Surrogate-model predictions

P6̄m2 ZrTe(101̄0) on a P4̄3m Cu₃VSe₄(110) substrate / ML-estimated r2SCAN+rVV10 (remark: this method failed a lab check: work of separation) / work of separation W_sep: 0.6 J m-2
P63/mmc AuSn(0001) on F-43m SiC(100) / ML-estimated r2SCAN+rVV10 (remark: this method failed a lab check: work of separation) / work of separation W_sep: 3.6 J m-2
I4/mcm Hf₂Si(001) on a Pnnm CaBr₂(010) substrate / ML-estimated r2SCAN+rVV10 (remark: this method failed a lab check: work of separation) / work of separation W_sep: 0.9 J m-2
Fm-3m Co(110) on P63mc BeO(11-20) / ML-estimated r2SCAN+rVV10 (remark: this method failed a lab check: work of separation) / work of separation W_sep: 0.9 J m-2
P6̄m2 NbN(101̄0) on a R3̄m Ba₃As₂O₈(0001) substrate / ML-estimated r2SCAN+rVV10 (remark: this method failed a lab check: work of separation) / work of separation W_sep: 0.5 J m-2
Fm3̄m TiC(100) on an I4̄ Cu₂ZnGeTe₄(001) substrate / ML-estimated r2SCAN+rVV10 (remark: this method failed a lab check: work of separation) / work of separation W_sep: 1.2 J m-2
I4/mmm Ba₂SnO₄(001) on an I4̄2d CuAlTe₂(001) substrate / ML-estimated r2SCAN+rVV10 / work of separation W_sep: 0.5 J m-2
P4/nmm CuMnAs(001) on R-3m SnSb2Te4(0001) / ML-estimated r2SCAN+rVV10 (remark: this method failed a lab check: work of separation) / work of separation W_sep: 1.3 J m-2
Ag(111) on Nb-ended NbB2(0001) (aluminium diboride structure) / ML-estimated r2SCAN+rVV10 (remark: this method has passed no lab check, and failed one on pairs that react) / work of separation W_sep: 3.3 J m-2
C2/m TaSb₂(201̄) on a R3m GeTe(112̄0) substrate / ML-estimated r2SCAN+rVV10 (remark: this method failed a lab check: work of separation) / work of separation W_sep: 0.6 J m-2
I4/mcm Hf₂Si(001) on a P4₂/mnm RuO₂(110) substrate / ML-estimated r2SCAN+rVV10 / work of separation W_sep: 5.7 J m-2
F4̄3m GaN(110) on a Fdd2 Ag₂O₃(010) substrate / ML-estimated r2SCAN+rVV10 / work of separation W_sep: 2.6 J m-2
Pm3̄m PdCu₃(100) on a C222₁ Y₃TaO₇(010) substrate / ML-estimated r2SCAN+rVV10 (remark: this method failed a lab check: work of separation) / work of separation W_sep: 1 J m-2
MoSi-terminated Mo₃Si(001) (A15 structure) covered by Al(001) / ML-estimated r2SCAN+rVV10 (remark: this method has passed no lab check, and failed one on pairs that react) / work of separation W_sep: 3 J m-2
P6₃/mmc Tm(101̄1) on a P6₃/mmc Mg(101̄0) substrate / ML-estimated r2SCAN+rVV10 / work of separation W_sep: 1.9 J m-2
Imm2 Cu₂GeTe₃(010) on a Fd3̄m ZnRh₂O₄(110) substrate / ML-estimated r2SCAN+rVV10 (remark: this method failed a lab check: work of separation) / work of separation W_sep: 1.4 J m-2
ZrO₂(110) (polar orthorhombic hafnia structure) covered by TiN(001) / ML-estimated r2SCAN+rVV10 (remark: this method failed a lab check: a work of adhesion's change between two substrates) / work of separation W_sep: 1.3 J m-2
R3̄m Bi₃Se₄(0001) on an Im3̄m W(111) substrate / ML-estimated r2SCAN+rVV10 / work of separation W_sep: 2.2 J m-2
Fm-3m Pd(100) on Fd-3m LuIr2(111) / ML-estimated r2SCAN+rVV10 / work of separation W_sep: 4.4 J m-2
Pm-3m Pd3Sn(100) on I-42d CuInSe2(101) / ML-estimated r2SCAN+rVV10 (remark: this method failed a lab check: work of separation) / work of separation W_sep: 1.9 J m-2
MgAl₂O₄(001) (spinel structure) covered by Cu(001) / ML-estimated r2SCAN+rVV10 (remark: this method failed a lab check: a work of adhesion's change between two substrates) / work of separation W_sep: 0.8 J m-2
P4/mmm NbIr(101) on an I4̄2d CuBS₂(110) substrate / ML-estimated r2SCAN+rVV10 (remark: this method failed a lab check: work of separation) / work of separation W_sep: 2 J m-2
R3̄m KPrO₂(101̄4) on a R3̄m B₆O(011̄2) substrate / ML-estimated r2SCAN+rVV10 / work of separation W_sep: 1.4 J m-2
I4̄2d ZnSnP₂(110) on a Cmc2₁ Sr₂Nb₂O₇(010) substrate / ML-estimated r2SCAN+rVV10 / work of separation W_sep: 0.8 J m-2
ZrO₂(100) (polar orthorhombic hafnia structure) covered by Cr(110) / ML-estimated r2SCAN+rVV10 (remark: this method failed a lab check: a work of adhesion's change between two substrates) / work of separation W_sep: 2.2 J m-2
Fm3̄m Rh₂P(110) on a Pm3̄n Mo₃Si(110) substrate / ML-estimated r2SCAN+rVV10 / work of separation W_sep: 4.3 J m-2
CoAl(110) on NbC(110) (rock salt structure) / ML-estimated r2SCAN+rVV10 (remark: this method has passed no lab check, and failed one on pairs that react) / work of separation W_sep: 3.8 J m-2
I4/mmm ZrH₂(101) on an I4/mcm Ta₅Ge₃(101) substrate / ML-estimated r2SCAN+rVV10 / work of separation W_sep: 2.7 J m-2
Cmcm YGe(111) on a Fm3̄m K₂PtCl₆(110) substrate / ML-estimated r2SCAN+rVV10 (remark: this method failed a lab check: work of separation) / work of separation W_sep: 1.4 J m-2
Fd3̄m MgCu₂(110) on an Im3̄m Nb(110) substrate / ML-estimated r2SCAN+rVV10 / work of separation W_sep: 3.3 J m-2
TiO₂(101) (anatase structure) covered by La(111) / ML-estimated r2SCAN+rVV10 (remark: this method failed a lab check: a work of adhesion's change between two substrates) / work of separation W_sep: 2 J m-2
Fm3̄m Al(100) on a Pbca PdSe₂(001) substrate / ML-estimated r2SCAN+rVV10 (remark: this method failed a lab check: work of separation) / work of separation W_sep: 1 J m-2